a-Si0.67Ti0.33O2
functional: ML-r2SCAN meta-GGA
remark: a learned potential made the glass
predicted energy gap including band tails: 3.46 eV

amorphous Si96Ta4 oxynitride with 23% N
functional: ML-HSE06 hybrid DFT
remark: a learned potential made the glass
predicted energy gap including band tails: 4.03 eV